Output of a DFT surrogate (not calculations):

Ba2O6TcW (space group P21212, orthorhombic) | ML-DFT-HSE06 | optical permittivity ε_opt: 6.00
interface of PbTiO3 with Pb0.5Ba0.5TiO3 on SrTiO3(001) | an ML model of a dielectric-dependent hybrid+SOC (remark: this method failed a lab check) | CBO (Ba0.5Pb0.5TiO3 relative to PbTiO3): -0.08 eV
GeHf3O16Sr8 (space group P21/m, monoclinic) | ML-DFT-r2SCAN | predicted energy gap: 4.15 eV
Nb6Si5 (space group Ibam, orthorhombic) | ML-DFT-r2SCAN | ρ(300 K): 113 uOhm cm